# Predictions of a model fitted to DFT for materials that may not exist

| Formula | Symmetry | Theory | Formation energy from the elements [eV atom⁻¹] |
|---|---|---|---|
| Pm3NpAl9Si2Os2 | #139 | ML-r2SCAN | -0.58 |
| NiPd2Cu | P4/mmm | ML-r2SCAN | -0.02 |